formula	space group	theory	bulk modulus B [GPa]
triclinic C10H8F5O4Re	P-1	ML-r²SCAN+rVV10	12.4